## BP(111)B with a TbHg(111) overlayer
ML-r²SCAN+rVV10 with HSE06 band edges results
remark: this method failed a lab check; 4f levels left out
Schottky barrier Φn: 1.05 eV